| compound | space group | system | method | remark | result |
|---|---|---|---|---|---|
| monolayer WSSe (Se side down) on CoSi2(110) | - | - | ML-r2SCAN+rVV10 | - | unrelaxed work of separation 0.5 J/m² |
| Fe14S15 | P-1, triclinic | - | ML-r2SCAN+U | - | shear modulus 35 GPa |
| InAl2As3 | P3m1, trigonal | - | ML-r2SCANh | without LO-TO splitting | top optical phonon 376 cm-1 |
| HfCu in contact with a-HfO2 | - | - | ML-r2SCAN | a learned potential made the glass; this method failed a lab check | effective work function 3.6 eV |
| MgGa2PdO6 | R3, rhombohedral | - | ML-r2SCAN | - | bulk modulus 204 GPa |
| Ca2SrSbN | Cm, monoclinic | - | ML-r2SCAN+rVV10 | - | bulk modulus 51 GPa |
| Zr3MnFe8 | P3m1, trigonal | (0001) surface | ML-r2SCAN | - | surface energy 2.3 J/m2 |
| S3PdC | Pnma, orthorhombic | (011) surface | ML-r2SCAN | - | ionization energy 5.7 eV |
| Zn3Ge | P6_3/mmc, hexagonal | - | ML-r2SCAN | - | shear modulus 16 GPa |
| ZnGaAsS | R3m | Li on Zn's site | ML-HSE06 | further charges may be stable | transition level above valence band (0/-1) 0.0 eV |
| ScHfIr2 | Fm-3m, cubic | (331) surface | ML-r2SCAN | - | work function 3.8 eV |
| Ag13Zn3 | Amm2, orthorhombic | (011) surface | ML-r2SCAN | - | surface energy 1.0 J/m2 |